# Predictions of a model fitted to DFT for real and hypothetical materials (not simulated directly)

Calculations on V7SiGe2S14 (C2) with ML-r2SCAN yield a bulk modulus of 62 GPa.
Calculations on monoclinic Mo2O8Si (P2_1) with ML-HSE06 yield a predicted band gap of 3.63 eV.
With ML-r2SCAN with hybrid band edges, we obtain for Si3Ge covered by a-Ga2O3 (remark: a learned potential made the glass; this method failed a lab check) an electron barrier of -0.42 eV.
Calculations on IrSr on amorphous ZrO2 with ML-r2SCAN (remark: a learned potential made the glass; this method failed a lab check) yield an effective work function of 3.58 eV.
With ML-HSE06, we obtain for the (100) surface of Ba3PuO6 (P21/c) (from the bulk band edges) an ionization energy of 4.58 eV.
Calculations on triclinic LaO6TaTe (P-1) with ML-r2SCAN yield a static permittivity of 17.8.
With ML-r2SCAN+rVV10, we obtain for the trigonal NiTe2 (0001)/monoclinic TaON (111) interface (remark: this method failed a lab check) a work of separation of 0.45 J/m².
With ML-r2SCAN, we obtain for the (110) surface of Sr4ZnO5 (I4) an ionization energy of 3.79 eV.
With ML-r2SCAN, we obtain for AuCu on ZnTe(001) an interface energy of 0.81 J/m².
With ML-r2SCAN, we obtain for an Au3Ni/a-Al2O3 stack (remark: a learned potential made the glass; this method failed a lab check) an effective work function of 4.88 eV.
With ML-r2SCAN, we obtain for the (001) tetragonal Cd2Mg2Te5Zn surface (I-4m2) a surface energy of 0.36 J/m2.
With ML-r2SCAN, we obtain for hexagonal BeCLa6N3Te (P6_3mc) a bulk modulus of 82 GPa.